Crystal & Method & Interface energy E$_{int}$ [J/m²] \\
\hline
Si(110)–Hf$_5$Si$_3$ interface, with La segregated at the interface & ML-DFT-r2SCAN & 0.5 \\
c-BN(110)–Nb$_5$Si$_3$ interface & ML-DFT-r2SCAN & 4.0 \\
N-terminated diamond(001)–Cr$_3$Si interface & ML-DFT-r2SCAN & 3.4 \\
AlGaSb$_2$(001)–ZrGa interface & ML-DFT-r2SCAN & 0.5 \\
AlN(0001)–Ta$_2$Se interface & ML-DFT-r2SCAN & 1.5 \\
CdZnTe$_2$(001)–PtTe interface & ML-DFT-r2SCAN & 0.6 \\
6H-SiC(0001)–Ru interface & ML-DFT-r2SCAN & 1.4 \\
Ti5Si3 on ZnO(000-1) & ML-DFT-r2SCAN & -2.1 \\
Si(111)–ZrNi$_2$Ga interface & ML-DFT-r2SCAN & -0.2 \\
Zr2Rh on AlN(0001) & ML-DFT-r2SCAN & 1.4 \\
Cd$_2$SeTe(110)–GdSi$_2$ interface & ML-DFT-r2SCAN & -0.6 \\
SiGe(110)–SrGe interface & ML-DFT-r2SCAN & 0.6 \\